Estimated by a model fitted to DFT

estimated HSE06 predicts that interstitial Be next to the V_Mg defect in rock-salt MgO (remark: shallow levels aren't counted) has a position of the +1/0 level above the VBM of 0.36 eV.